Surrogate-model predictions

Task: estimate the ML-HSE06 result for the Cu_i-O_i pair in monoclinic HfO2 (space group P21/c).
Answer: binding energy evaluated at the conduction band's bottom 0.13 eV

Q: What does estimated HSE06 give for the K_C-Mg_C pair in C (space group Fd-3m)?
A: The binding energy (positive if they attract) (K_C(0) + Mg_C(0) → K_C–Mg_C(0)) is 8.3 eV.

Task: estimate the estimated HSE06 result for a complex of sulfur substituting for oxygen and a F_i interstitial in α-quartz SiO2 (remark: shallow levels aren't counted).
Answer: ε(0/-1) above the valence band maximum 3.44 eV

Q: What does ML-estimated HSE06 give for Al on Ge's site next to As on Ge's site in α-quartz GeO2 (space group P3121) (remark: shallow levels aren't counted)?
A: The ε(+1/0) − E_V is 0.79 eV.

Q: What does ML-estimated HSE06 give for Ca on Ga's site next to interstitial F in β-Ga2O3?
A: The binding energy (positive if they attract) (Ca_Ga(0) + F_i(0) → Ca_Ga–F_i(0)) is 1.14 eV.

Task: estimate the ML-predicted HSE06 result for a complex of a vacant Zr site and Mo on the Zr sublattice at nearest-neighbour separation in monoclinic ZrO2 (space group P21/c).
Answer: equilibrium binding energy at the host's own trapped hole's level 0.14 eV

Q: What does ML-estimated HSE06 give for B on Si's site next to Zn on Si's site in β-Si3N4 (space group P63/m)?
A: The binding energy (attraction positive) for B_Si(0) + Zn_Si(-1) → B_Si–Zn_Si(-1) is 0.7 eV.

Q: What does ML-HSE06 give for the As_O substitutional defect and the C-on-La substitution on neighbouring sites in hexagonal La2O3 (remark: shallow levels aren't counted)?
A: The E(+2/0) − E_VBM is 2.46 eV.

Task: estimate the surrogate HSE06 result for a complex of Hf at a W site and an extra, interstitial O atom in 2H-WSe2 (space group P63/mmc).
Answer: complex binding energy for total charge -2 0.35 eV

Q: What does ML-estimated HSE06 give for a nearest-neighbor pair of a H_i interstitial and a chromium atom at an interstitial site in diamond cubic Si (remark: shallow levels aren't counted)?
A: The transition level above valence band (+1/0) is 0.24 eV.

Q: What does estimated r2SCAN give for Sb(N) diffusing via V(N) in TaN (space group P-6m2) (WC-type)?
A: The long-range migration barrier is 5.38 eV.

Task: estimate the surrogate HSE06 result for the As_Si-Se_C pair in 4H-SiC.
Answer: binding energy of the neutral pair 0.8 eV

Task: estimate the ML-predicted HSE06 result for a K_Si substitution paired with the O vacancy in hafnon, HfSiO4 (remark: shallow levels aren't counted).
Answer: location of ε(+3/+2) above the valence band edge 0.56 eV

Task: estimate the ML-HSE06 result for substitutional Y on the Ca sublattice beside S on the F site in CaF2 (space group Fm-3m).
Answer: energy gain upon S_F(-1) + Y_Ca(-1) → S_F–Y_Ca(-2) 0.33 eV

Q: What does surrogate HSE06 give for a nearest-neighbor pair of Na substituting for In and a Ge_In substitution in bixbyite In2O3?
A: The binding energy with pair and constituents neutral is 2.61 eV.

Task: estimate the ML-predicted HSE06 result for the F_P substitutional defect directly beside a single Si atom replacing Ga in zinc-blende GaP.
Answer: binding energy (positive if they attract) (F_P(-2) + Si_Ga(+1) + 2 e⁻ → F_P–Si_Ga(-3)) 1.59 eV

Q: What does ML-r2SCAN give for Ag in interstitial configuration [0] in zircon, ZrSiO4?
A: The long-range migration barrier is 0.07 eV.

Task: estimate the ML-estimated r2SCAN result for tantalum hopping via vacancies in Al2O3 (space group C2/m) (θ-phase, on Al's site, paired with a vacancy of Al, charge -1).
Answer: migration barrier 2.76 eV

Task: estimate the ML-HSE06 result for a nearest-neighbor pair of a carbon interstitial and germanium replacing a gallium atom in wurtzite GaN.
Answer: binding energy of the pair in charge state +2 -0.57 eV

Q: What does ML-estimated HSE06 give for a complex of a vacancy on the O sublattice and one Al atom in place of a host La atom at nearest-neighbour separation in rhombohedral perovskite LaAlO3?
A: The equilibrium binding energy at the valence band's top is 0.19 eV.

Q: What does ML-predicted HSE06 give for La on Ga's site next to interstitial Li in zinc-blende GaAs?
A: The equilibrium binding energy at the valence band's top is 0.16 eV.

Q: What does surrogate HSE06 give for Y occupying one Ti site and one Na atom in place of a host Ti atom on neighbouring sites in anatase TiO2?
A: The energy released by the reaction Na_Ti(+1) + Y_Ti(0) → Na_Ti–Y_Ti(+1) is 0.38 eV.

Task: estimate the ML-estimated r2SCAN result for Ge_Zn bound to a nearest-neighbour Zn vacancy in charge state 0 in ZnO (space group P63mc) (wurtzite).
Answer: energy barrier for diffusion (excluding formation) 1.72 eV

Q: What does ML-estimated r2SCAN give for Ni migration by the vacancy mechanism in BAs (space group F-43m) (zinc-blende, on B's site, paired with a vacancy of B, charge +1)?
A: The rate-limiting migration barrier is 3.47 eV.

Task: estimate the ML-r2SCAN result for As_N + V_N complex in the -1 charge state in AlN (space group P63mc) (wurtzite).
Answer: energy barrier for diffusion (excluding formation) 4.99 eV

Task: estimate the ML-predicted HSE06 result for P on Sc's site next to Sn on Sc's site in cubic Sc2O3 (space group Ia-3) (remark: shallow levels aren't counted).
Answer: transition level above valence band (+3/+1) 3.62 eV

Q: What does estimated r2SCAN give for Pd migration by the interstitial mechanism in SiGe (space group F-43m) (ordered zinc-blende, charge +2)?
A: The long-range migration barrier is 0.66 eV.

Q: What does estimated HSE06 give for F on O's site next to S on O's site in MgO (space group Fm-3m)?
A: The fixed-charge binding energy for F_O(+1) + S_O(0) + 2 e⁻ → F_O–S_O(-1) is 0.19 eV.

Task: estimate the ML-HSE06 result for Ge on the Sr sublattice adjacent to the Sr vacancy in antiferrodistortive SrTiO3.
Answer: energy gain upon Ge_Sr(0) + v_Sr(-2) → Ge_Sr–v_Sr(-2) 0.08 eV

Task: estimate the estimated r2SCAN result for interstitially diffusing Cr, q = 0 in zinc-blende ZnSe.
Answer: migration enthalpy 0.62 eV

Q: What does ML-estimated HSE06 give for a complex of substitutional C on the N sublattice and Na replacing a B atom in BN (space group F-43m) (remark: shallow levels aren't counted)?
A: The ε(-2/-3) above the valence band maximum is 4.08 eV.